Approximate values from a learned model for possibly hypothetical materials

| formula | symmetry | method | elastic tensor component C33 [GPa] |
|---|---|---|---|
| Cs₂InAu₄ | I4/mmm, No. 139 | ML-DFT (r2SCAN) | 49 |